ML estimates for real and hypothetical materials (not simulated directly):

[ML-r²SCAN] CaNi5Ge2(100) (space group No. 71): workfunction = 4.12 eV
[ML-PBEsol+SOC] Li2ZnGa3Cu2 (space group No. 71): intrinsic resistivity at 300 K = 9.6 μΩ·cm
[ML-r2SCAN, quasi-harmonic to first order] BaCa(O2)2 (space group No. 38): mean linear thermal expansion coefficient at 300 K from r2SCAN = 16.8 10⁻⁶/K
[ML-r²SCAN] Sc12AlGa3Te24 (space group P1), at 300 K: lattice thermal conductivity without isotope scattering = 1.56 W/mK